Compound & Functional & Shortest distance across the interface [angstrom] \\
\hline
I41/a ZnAu2S4(100) on Pnnm RuAs2(010) & ML-r²SCAN+rVV10 & 2.2 \\
Zr(10-11) on Zn2SiO4(21-31) & ML-r²SCAN+rVV10 & 2.1 \\
Pm-3m LaPd3(111) on R-3m LiPb(01-12) & ML-r²SCAN+rVV10 & 2.6 \\
rhombohedral Ga2O3(01-12) on MnSiN2(010) [Pna21] & ML-r²SCAN+rVV10 & 1.8 \\
NdN(100) on Sb2Te(0001) & ML-r²SCAN+rVV10 & 2.6 \\
P6/mmm SrPd5(0001) on R-3c Al2O3(0001) & ML-r²SCAN+rVV10 & 2.4 \\
R-3 TiNb3O6(10-11) on Pm-3m BaSnO3(110), fit 3 & ML-r²SCAN+rVV10 & 1.8 \\
SrTiN2(001) on KMgH3(100) & ML-r²SCAN+rVV10 & 2.3 \\
GaO2H(100) on SrSb2O6(10-12) & ML-r²SCAN+rVV10 & 1.8 \\
TiC(100) on Mo2N(101) & ML-r²SCAN+rVV10 & 2.1 \\
P212121 Ag2SiO3(001) on Fm-3m HfN(100) & ML-r²SCAN+rVV10 & 2.0 \\
Cu2CdSiSe4(010) on CaGeN2(001) & ML-r²SCAN+rVV10 & 1.9 \\
P21/c Ba2Bi2O5(100) on P-3m1 Pd3P2S8(0001) & ML-r²SCAN+rVV10 & 2.7 \\
I4/mmm TiAl3(101) on P21 Te2O5(100) & ML-r²SCAN+rVV10 & 1.7 \\
P4/nmm BaHBr(001) on I4/mmm Ca4Sb2O(001) & ML-r²SCAN+rVV10 & 3.0 \\
Ir3Si4(100) on Si(110), lattice match 3 & ML-r²SCAN+rVV10 & 2.3 \\
TiC(100) on LiCl(100) & ML-r²SCAN+rVV10 & 2.4 \\
ZnV2O6(001) on Si(110) & ML-r²SCAN+rVV10 & 1.7 \\
Pnma ZrGe(010) on Pnma SrRuO3(010) & ML-r²SCAN+rVV10 & 2.0 \\
Pm-3m NdHg(110) on C2/c GdNbO4(010) & ML-r²SCAN+rVV10 & 2.4 \\
Y2C(0001) on Ni5Ge3(100) & ML-r²SCAN+rVV10 & 2.6 \\
Fe4N(110) on Cu2O(110) & ML-r²SCAN+rVV10 & 2.0 \\
YGa2(10-11) on ZnAs(100) & ML-r²SCAN+rVV10 & 2.4 \\
P4/nmm LaOBr(001) on Fm-3m MnSe(100) & ML-r²SCAN+rVV10 & 3.1 \\